Estimates for ideal, clean interfaces

At the estimated r²SCAN+rVV10 level, Pnma PtSi(100) on Fm-3m HfN(100) shows a separation work of 2.8 J/m^2. According to estimated r²SCAN+rVV10, Pnma MoGe2(101) on I-43d Sc4C3(110) (remark: this method failed a lab check: work of separation) has a separation work of 2.7 J/m^2. According to estimated r²SCAN+rVV10, Si-ended Mo₃Si(110) (A15 structure) covered by Pd(111) (remark: this method has passed no lab check, and failed one on pairs that react) has an ideal work of separation (W_sep) of 4.5 J/m^2. At the estimated r²SCAN+rVV10 level, R-3 CaPtF6(01-12) on Pnma LaRhO3(110) shows a separation work of 1.2 J/m^2. At the estimated r²SCAN+rVV10 level, a film of hexagonal Ti₂InN(0001) on orthorhombic Hf₃AlN(001) shows a separation work of 3.7 J/m^2. According to estimated r²SCAN+rVV10, a film of tetragonal TaP(001) on trigonal Co₂AlSi₂(0001) has a separation work of 4.8 J/m^2. At the estimated r²SCAN+rVV10 level, a film of monoclinic NbSb₂(001) on cubic Ag(110) shows a separation work of 1.9 J/m^2. According to estimated r²SCAN+rVV10, a film of cubic Fe(110) on orthorhombic Hf₃AlN(001) has a separation work of 3.9 J/m^2. At the estimated r²SCAN+rVV10 level, P21/m PbTi3O7(001) on R-3m RbLuS2(0001) shows a separation work of 0.5 J/m^2. At the estimated r²SCAN+rVV10 level, a film of monoclinic Nb₆C₅(021) on rhombohedral Sb(011̄5) shows a separation work of 1.5 J/m^2. At the estimated r²SCAN+rVV10 level, Pm-3m YAg(110) on I4/mmm Ba2ZrS4(110) (remark: this method failed a lab check: work of separation) shows a separation work of 1.4 J/m^2. At the estimated r²SCAN+rVV10 level, a film of tetragonal Ni₃P(110) on hexagonal PtSn(101̄1) shows a separation work of 2.5 J/m^2. According to estimated r²SCAN+rVV10, a film of W(100) [Pm3̄n] on cubic Li(100) has a separation work of 2.5 J/m^2. At the estimated r²SCAN+rVV10 level, a film of cubic ScAl₃(111) on orthorhombic V₂B₃(010) shows a separation work of 3.8 J/m^2. At the estimated r²SCAN+rVV10 level, I4/mcm Pt3Ge(101) on Fm-3m Al(111) shows a separation work of 3.7 J/m^2. According to estimated r²SCAN+rVV10, a film of cubic Pb(100) on monoclinic LaNbO₄(110) (remark: this method failed a lab check: work of separation) has a separation work of 0.5 J/m^2. At the estimated r²SCAN+rVV10 level, a film of cubic TbZn(110) on cubic Mo(110) shows a separation work of 3.5 J/m^2. At the estimated r²SCAN+rVV10 level, a film of cubic YbPd(111) on hexagonal MoS₂(0001) (remark: this method failed a lab check: work of separation) shows a separation work of 1.2 J/m^2. According to estimated r²SCAN+rVV10, a film of hexagonal MgB₂(101̄1) on cubic YPt₃(100) has a separation work of 3.9 J/m^2. At the estimated r²SCAN+rVV10 level, a film of tetragonal Sn(100) on monoclinic InTaO₄(010) (remark: this method failed a lab check: work of separation) shows a separation work of 0.7 J/m^2. According to estimated r²SCAN+rVV10, a film of monoclinic MoTe₂(001) on cubic NdHg(111) has a separation work of 1.3 J/m^2. According to estimated r²SCAN+rVV10, Ga(010) on NbO(110) (niobium monoxide structure) (remark: this method has passed no lab check, and failed one on pairs that react) has an ideal work of separation (W_sep) of 2.5 J/m^2. According to estimated r²SCAN+rVV10, a film of cubic Na(110) on monoclinic Nb₂Se₃(101̄) has a separation work of 1.2 J/m^2. At the estimated r²SCAN+rVV10 level, a film of cubic ScS(100) on cubic LiBr(110) (remark: this method failed a lab check: work of separation) shows a separation work of 0.4 J/m^2. According to estimated r²SCAN+rVV10, a film of orthorhombic SrSn(111) on cubic NiSi₂(110) has a separation work of 1.4 J/m^2. At the estimated r²SCAN+rVV10 level, Pm-3m SrHg(100) on Fm-3m PtIn2(111) shows a separation work of 1.7 J/m^2. According to estimated r²SCAN+rVV10, a film of rhombohedral InF₃(0001) on orthorhombic CaNb₂O₄(010) has a separation work of 1.9 J/m^2. According to estimated r²SCAN+rVV10, a film of hexagonal Ni₃N(0001) on orthorhombic PtF₄(010) (remark: this method failed a lab check: work of separation) has a separation work of 3.1 J/m^2. At the estimated r²SCAN+rVV10 level, Ca-ended CaZrO₃(010) (orthorhombic perovskite structure) covered by TiAl(101) (remark: this method failed a lab check: a work of adhesion's change between two substrates) shows an ideal work of separation (W_sep) of 1.4 J/m^2. According to estimated r²SCAN+rVV10, Fd-3m Si(110) on I-42d CuBSe2(101) has a separation work of 1.8 J/m^2. At the estimated r²SCAN+rVV10 level, a film of cubic Mo₃Al₂C(100) on tetragonal Ca₄Sb₂O(001) (remark: this method failed a lab check: work of separation) shows a separation work of 1.8 J/m^2. According to estimated r²SCAN+rVV10, a film of orthorhombic Y₃Ge₅(010) on monoclinic TaAs₂(201̄) has a separation work of 1.8 J/m^2.